ML estimates for possibly hypothetical materials (not calculations).

Al(111)/GeO2(100) (rutile structure) interface by ML-r²SCAN+rVV10 (remark: this method failed a lab check) => work of separation 1.65 J/m²
Al(111)/Ca-ended CaSnO3(010) (orthorhombic perovskite type) interface by ML-r²SCAN+rVV10 (remark: this method failed a lab check) => work of separation 1.10 J/m²
Ni(001)/Mo-ended SrMoO3(001) (cubic perovskite type) interface by ML-r²SCAN+rVV10 (remark: this method failed a lab check) => work of separation 2.63 J/m²
Cu(001)/Sr-ended SrVO3(001) (cubic perovskite type) interface by ML-r²SCAN+rVV10 (remark: this method failed a lab check) => work of separation 1.00 J/m²
Ag(111)/V-ended V3Si(111) (A15 type) interface by ML-r²SCAN+rVV10 (remark: this method failed a lab check) => work of separation 2.55 J/m²
In(101)/MgTiO3(0001) (ilmenite type) interface by ML-r²SCAN+rVV10 (remark: this method failed a lab check) => work of separation 0.66 J/m²
Bi(0001) on ZnO(10−10) (wurtzite structure) by ML-r²SCAN+rVV10 (remark: this method failed a lab check) => work of separation 0.58 J/m²
Ni(111) on Li2O(110) (antifluorite structure) by ML-r²SCAN+rVV10 (remark: this method failed a lab check) => work of separation 1.28 J/m²
Cu(111)/Si-ended Ti3SiC2(0001) (312 MAX type) interface by ML-r²SCAN+rVV10 (remark: this method failed a lab check) => work of separation 3.40 J/m²
Bi(0001)/B-ended TaB2(0001) (aluminium diboride type) interface by ML-r²SCAN+rVV10 (remark: this method failed a lab check) => work of separation 0.82 J/m²
Au(001)/Ti-ended Ti5Si3(0001) (Mn5Si3 type) interface by ML-r²SCAN+rVV10 (remark: this method failed a lab check) => work of separation 3.50 J/m²
AgMg(110)/C(001) (diamond structure) interface by ML-r²SCAN+rVV10 (remark: this method failed a lab check) => work of separation 2.44 J/m²
In(101)/TaB(101) (CrB type) interface by ML-r²SCAN+rVV10 (remark: this method failed a lab check) => work of separation 2.32 J/m²
Bi(0001)/Ta-ended Ta2B(001) (CuAl2 type) interface by ML-r²SCAN+rVV10 (remark: this method failed a lab check) => work of separation 1.95 J/m²
Ag(111)/Sc-ended ScB2(11−21) (aluminium diboride type) interface by ML-r²SCAN+rVV10 (remark: this method failed a lab check) => work of separation 1.88 J/m²
Bi(0001)/VC(110) (rock salt type) interface by ML-r²SCAN+rVV10 (remark: this method failed a lab check) => work of separation 1.52 J/m²
Bi(0001) on Li3PO4(110) (lithiophosphate structure) by ML-r²SCAN+rVV10 (remark: this method failed a lab check) => work of separation 0.21 J/m²
TiAl(101) on HfO2(001) (tetragonal zirconia structure) by ML-r²SCAN+rVV10 (remark: this method failed a lab check) => work of separation 1.88 J/m²
Ba(110)/WSi-ended W5Si3(110) (W5Si3 type) interface by ML-r²SCAN+rVV10 (remark: this method failed a lab check) => work of separation 2.17 J/m²
Pd(001)/Si-ended Mo3Si(110) (A15 type) interface by ML-r²SCAN+rVV10 (remark: this method failed a lab check) => work of separation 4.29 J/m²
Au(111)/LaAlO3(11−20) (rhombohedral perovskite type) interface by ML-r²SCAN+rVV10 (remark: this method failed a lab check) => work of separation 0.83 J/m²
Pt(001)/TiO2(110) (rutile structure) interface by ML-r²SCAN+rVV10 (remark: this method failed a lab check) => work of separation 1.15 J/m²
Rh(111)/Mo-ended Mo3Si(001) (A15 type) interface by ML-r²SCAN+rVV10 (remark: this method failed a lab check) => work of separation 4.75 J/m²
Pb(001)/YB2(10−11) (aluminium diboride type) interface by ML-r²SCAN+rVV10 (remark: this method failed a lab check) => work of separation 1.47 J/m²
Os(0001)/ZrN(110) (rock salt type) interface by ML-r²SCAN+rVV10 (remark: this method failed a lab check) => work of separation 3.99 J/m²
Sr(111)/TiSi2(010) (C54 structure) interface by ML-r²SCAN+rVV10 (remark: this method failed a lab check) => work of separation 1.77 J/m²
Ti(0001)/SiO2(111) (α-cristobalite structure) interface by ML-r²SCAN+rVV10 (remark: this method failed a lab check) => work of separation 2.22 J/m²
Mg(0001) on W2C(111) (ζ-Fe2N structure) by ML-r²SCAN+rVV10 (remark: this method failed a lab check) => work of separation 2.49 J/m²
Co(0001)/Ni2B(101) (CuAl2 type) interface by ML-r²SCAN+rVV10 (remark: this method failed a lab check) => work of separation 4.38 J/m²
Pd(111)/TiC(110) (rock salt type) interface by ML-r²SCAN+rVV10 (remark: this method failed a lab check) => work of separation 4.56 J/m²
Na(110)/AlF3(01−12) (rhombohedral trifluoride type) interface by ML-r²SCAN+rVV10 (remark: this method failed a lab check) => work of separation 0.65 J/m²
Sb(0001)/IrSi(010) (MnP type) interface by ML-r²SCAN+rVV10 (remark: this method failed a lab check) => work of separation 1.35 J/m²